A fitted model's guesses.

| compound | space group | functional | bulk over shear modulus |
|---|---|---|---|
| Ca4AuNb3 | No. 123 | ML-r2SCAN meta-GGA | 1.9 |
| Zr6BSr2 | No. 58 | ML-r2SCAN meta-GGA | 1.9 |